MgHg2S3 in Cc, Mg antisite on the Hg site (Mg_{Hg}), in the growth that favours it most; ML-r²SCAN with HSE06 band edges (remark: further charges may be stable); formation energy with Fermi level in mid gap -0.1 eV
AgZn–β-Ga2O3 (001) interface; ML-r2SCAN; interface energy 1.1 J/m²
YCu2Ca in Fm-3m, migration of the Cu interstitial, path: the easiest; ML-r²SCAN on a learned potential's paths; migration barrier 0.2 eV
Ag (111)/single-layer GaTe junction; ML-r²SCAN+rVV10; unrelaxed work of separation 0.6 J/m²
β-Ga2O3/β-(InxGa1−x)2O3 (x = 0.25) heterojunction grown on β-Al0.5Ga1.5O3(010); an ML model of a dielectric-dependent hybrid + SOC (remark: this method failed a lab check); electron barrier from the first layer into the second -0.6 eV
DyCo12B6 in R-3m, (10-11) surface; ML-r2SCAN; surface energy 2.6 J/m2
monolayer h-BN on NbS2; ML-r²SCAN+rVV10 with HSE06 band edges (remark: this method failed a lab check); electron barrier 3.9 eV
TlCaIO6 in P312; ML-r2SCAN; mean lattice thermal conductivity with one isotope of each element at 300 K by the Boltzmann equation in r2SCAN 5 W/(m K)